Surrogate-model predictions

CuPdS₄ in P-1, #2 / ML-HSE06 hybrid DFT / estimated band gap 0.54 eV
O₂₄Ra₂Ti₁₁ in P1, #1 / ML-r2SCAN+rVV10 / bulk modulus B 138 GPa
K₀.₅Ag₀.₅NbO₃/Y₀.₅Bi₀.₅GaO₃, pseudomorphic on SrTiO₃(001) / an ML model of a dielectric-dependent hybrid+SOC (remark: this method failed a lab check) / hole barrier from the first layer into the second layer -0.46 eV
Eu₅O₁₅Ta₄ in P312, #149 / ML-r2SCAN meta-GGA / bulk modulus B 134 GPa
Cu₅Rh₂ in C2/c, #15, rhodium–copper anti-site defect pair, charge: 0 / ML-r2SCAN meta-GGA / formation energy of a pair of neighbouring anti-site defects 0.09 eV
tetragonal Nb₃B₂(110)/monoclinic GaTe(20-1) interface / ML-r2SCAN+rVV10 with HSE06 band edges (remark: this method failed a lab check) / Schottky barrier to the conduction band 1.09 eV
As₃Cd₃N₂SbSi₃ in P-31m, #162, missing Sb atom / ML-DD-RSH-CAM (remark: further charges may be stable) / charge-state transition level (0/1+) referenced to the VBM 0.44 eV
PdSn3Al8Sb12 in P1 / ML-r2SCAN+rVV10 / modulus of rigidity 23.3 GPa